Surrogate-model predictions

monoclinic HfO2 (space group P21/c), interstitial Co next to interstitial N by ML-HSE => binding energy (> 0 is attractive) for Co_i^{2+} + N_i^{0} → (Co_i–N_i)^{2+} 0.78 eV